Machine-learning estimates for materials that may not exist:

When Y(0001) on LaOCl(001) (matlockite structure) is calculated with ML-r²SCAN+rVV10 (remark: this method failed a lab check), the W_sep is 0.79 J/m2. When a Zr(0001)/HfSi2(101) (C49 type) stack is calculated with ML-r²SCAN+rVV10 (remark: this method failed a lab check), the W_sep is 3.86 J/m2. We ran ML-r²SCAN+rVV10 on a Bi(0001)/IrO2(110) (rutile type) stack (remark: this method failed a lab check) and found that its W_sep is 1.58 J/m2. We ran ML-r²SCAN+rVV10 on a Li(110)/TiSi(210) (FeB type) stack (remark: this method failed a lab check) and found that its W_sep is 1.76 J/m2. We ran ML-r²SCAN+rVV10 on Ga(010) on LaAlO3(10−14) (rhombohedral perovskite structure) (remark: this method failed a lab check) and found that its W_sep is 1.03 J/m2. When a Bi(0001)/KCl(001) (rock salt type) stack is calculated with ML-r²SCAN+rVV10 (remark: this method failed a lab check), the W_sep is 0.19 J/m2. When a Na(110)/BaSO4(001) (baryte type) stack is calculated with ML-r²SCAN+rVV10 (remark: this method failed a lab check), the W_sep is 0.30 J/m2. When AgMg(110) on Li3PO4(010) (lithiophosphate structure) is calculated with ML-r²SCAN+rVV10 (remark: this method failed a lab check), the W_sep is 0.49 J/m2. When a Ta(110)/NaF(001) (rock salt type) stack is calculated with ML-r²SCAN+rVV10 (remark: this method failed a lab check), the W_sep is 0.45 J/m2. When a Rh(111)/WO3(−101) (monoclinic tungsten trioxide type) stack is calculated with ML-r²SCAN+rVV10 (remark: this method failed a lab check), the W_sep is 0.73 J/m2. When a Bi(0001)/LiGaO2(100) (β-NaFeO2 type) stack is calculated with ML-r²SCAN+rVV10 (remark: this method failed a lab check), the W_sep is 0.66 J/m2. When a NiAl(110)/SrVO3(110) (cubic perovskite type) stack is calculated with ML-r²SCAN+rVV10 (remark: this method failed a lab check), the W_sep is 1.22 J/m2.